Calculated results with some random noise added

| Compound | Space group | System | Theory | Remark | Result |
|---|---|---|---|---|---|
| wurtzite GaN | - | Al_Ga-V_Ga pair | approximate HSE06 | - | distance of the -1/-2 level below the conduction band 1.26 eV |
| m-ZrO2 | - | La at a site normally held by Zr and N on the O sublattice side by side | approximate HSE06 | the host may rearrange around La_Zr–N_O(+6); La_Zr–N_O(+6) may not be converged; the host may rearrange around La_Zr–N_O(+5); La_Zr–N_O(+5) may not be converged | depth of the +6/+5 level below the CBM 4.8 eV |
| quartz (SiO2) | P3221 | C occupying one O site paired with substitutional Sn on the Si site at nearest-neighbour distance | approximate HSE06 | C_O–Sn_Si(-2) has rearranged away from the named sites | transition level below conduction band (-1/-2) 2.27 eV |
| diamond cubic Si | Fd-3m | S_Si substitution next to a C interstitial | approximate HSE06 | S_Si–C_i(0) can rearrange into a lower defect; S_Si–C_i(0) has rearranged away from the named sites; S_Si–C_i can rearrange into a lower defect | distance of the +1/0 level below the conduction band 0.5 eV |
| monoclinic HfO2 | - | single Cu interstitial in the first coordination shell of the Al_Hf substitutional defect | approximate HSE06 | - | ε(+3/+2) measured down from the conduction band edge 5.61 eV |
| cuprite Cu2O | - | substitutional Mg on the Cu sublattice | approximate HSE06 | the host may rearrange around Mg_Cu(-1) | 0/-1 transition level relative to the CBM (downward) 0.39 eV |
| MgO | Fm-3m | first-neighbour pair formed by Ti on the Mg sublattice and one F atom in place of a host O atom | approximate HSE06 | - | transition level below conduction band (+2/+1) 2.8 eV |
| cubic CaF2 | - | empty F lattice site immediately neighbouring Y occupying one Ca site | approximate HSE06 | - | 0/-1 transition level relative to the CBM (downward) 0.56 eV |
| zinc-blende GaP | F-43m | vacant P site | approximate HSE06 | v_P can rearrange into a lower defect | distance of the +3/+1 level below the conduction band 2.08 eV |
| 4H-SiC | - | Cl_C-N_C pair | approximate HSE06 | - | transition level below conduction band (+2/+1) 0.78 eV |
| α-Al2O3 | - | Y on Al's site next to Zr on Al's site | approximate HSE06 | some electrons of Y_Al–Zr_Al(-2) may be the host's own | -1/-2 transition level relative to the CBM (downward) 0.27 eV |
| bixbyite Y2O3 | - | substitutional Hf on the Y site paired with a single H interstitial at nearest-neighbour distance | approximate HSE06 | at or just beyond a band edge in HSE06 | distance of the -1/-2 level below the conduction band -0.25 eV |
| hexagonal La2O3 | P-3m1 | nearest-neighbor pair of an extra, interstitial O atom and substitutional Ge on the La sublattice | approximate HSE06 | - | transition level below conduction band (+1/-1) 3.72 eV |
| SiGe, ordered as zinc blende (the real alloy is random) | - | one P atom in place of a host Ge atom next to H at an interstitial site | approximate HSE06 | at or just beyond a band edge in HSE06 | +2/0 thermodynamic level below the CBM 1.32 eV |
| wurtzite AlN | - | Zr at an Al site paired with interstitial H | approximate HSE06 | at or just beyond a band edge in HSE06 | depth of the -1/-2 level below the CBM -0.14 eV |
| zinc-blende ZnTe | - | Zn vacancy | approximate HSE06 | - | charge transition level (-1/-2) below the conduction band minimum 1.47 eV |